Estimates from a network trained on simulations for possibly hypothetical materials (not calculations).

ML-r²SCAN+rVV10 gives the Y(10-10)/monolayer phosphorene junction an ideal work of separation (unrelaxed) of 4.51 J/m^2.
ML-r²SCAN+rVV10 gives the Cu(100)/monolayer Bi2Se3 junction an ideal work of separation (unrelaxed) of 1.52 J/m^2.
ML-r²SCAN+rVV10 gives monolayer MoSSe (S side down) on As(0001) an ideal work of separation (unrelaxed) of 0.28 J/m^2.
ML-r²SCAN+rVV10 predicts that monolayer PdS2 on Ni(111) has an ideal work of separation (unrelaxed) of 2.01 J/m^2.
ML-r²SCAN+rVV10 predicts that the Ru(0001)/monolayer WSSe (Se side down) junction has an ideal work of separation (unrelaxed) of 1.27 J/m^2.
ML-r²SCAN+rVV10 predicts that monolayer GaTe on Pb(100) has an ideal work of separation (unrelaxed) of 0.28 J/m^2.
ML-r²SCAN+rVV10 gives the HfSiS/monolayer GaSe junction an ideal work of separation (unrelaxed) of 0.27 J/m^2.
ML-r²SCAN+rVV10 gives monolayer ZrSe2 on Co(10-10) an ideal work of separation (unrelaxed) of 1.30 J/m^2.